Machine-learning estimates, not calculations

- NdAlO₃ (112̄0) [R3̄c]/Cu₃TaS₄ (110) [P4̄3m] stack: estimated r²SCAN+rVV10 interfacial work of separation 1.13 J/m2
- Sc(0001) on RuB2(210) (ruthenium diboride structure): estimated r²SCAN+rVV10 (remark: this method has passed no lab check, and failed one on pairs that react) interfacial work of separation 4.38 J/m2
- AuSn₄ (110) [Ccce]/SrPd₂ (111) [Fd3̄m] stack: estimated r²SCAN+rVV10 interfacial work of separation 2.12 J/m2
- Ni₃Si (111) [Pm3̄m]/Be (0001) [P6₃/mmc] stack: estimated r²SCAN+rVV10 interfacial work of separation 3.87 J/m2
- Pt (001)/TiAl-terminated Ti₃AlC (111) (antiperovskite type) interface: estimated r²SCAN+rVV10 (remark: this method has passed no lab check, and failed one on pairs that react) interfacial work of separation 6.03 J/m2
- CaSe (100) [Fm3̄m]/SrF₂ (111) [Fm3̄m] stack: estimated r²SCAN+rVV10 interfacial work of separation 0.45 J/m2
- I4/mmm Pt2Si(100) on I-42d ZnCN2(110): estimated r²SCAN+rVV10 (remark: this method failed a lab check: work of separation) interfacial work of separation 0.72 J/m2
- Ag (111) [Fm3̄m]/C (110) [Fd3̄m] stack: estimated r²SCAN+rVV10 (remark: this method failed a lab check: work of separation) interfacial work of separation 1.65 J/m2
- Pmmn Ag3Sn(001) on Pmn21 Cu2MgSiS4(110): estimated r²SCAN+rVV10 (remark: this method failed a lab check: work of separation) interfacial work of separation 0.53 J/m2
- Hf (101̄0) [P6₃/mmc]/LuNiSb (100) [F4̄3m] stack: estimated r²SCAN+rVV10 (remark: this method failed a lab check: work of separation) interfacial work of separation 2.72 J/m2
- RuAl (100) [Pm3̄m]/CuAl (001) [C2/m] stack: estimated r²SCAN+rVV10 interfacial work of separation 4.68 J/m2
- Nb₃Si₂ (100) [P4/mbm]/Cu₂HgSiSe₄ (110) [Pmn2₁] stack: estimated r²SCAN+rVV10 (remark: this method failed a lab check: work of separation) interfacial work of separation 2.32 J/m2
- In(101) on Al-ended Ti2AlC(0001) (211 MAX structure): estimated r²SCAN+rVV10 (remark: this method has passed no lab check, and failed one on pairs that react) interfacial work of separation 1.41 J/m2
- Im-3m Na(100) on P42/mnm V8N(100): estimated r²SCAN+rVV10 interfacial work of separation 1.34 J/m2
- AuSn₄ (001) [Ccce]/Mg (0001) [P6₃/mmc] stack: estimated r²SCAN+rVV10 interfacial work of separation 1.21 J/m2
- Co₂MnGa (110) [Fm3̄m]/Pd₄Se (100) [P4̄2₁c] stack: estimated r²SCAN+rVV10 interfacial work of separation 3.85 J/m2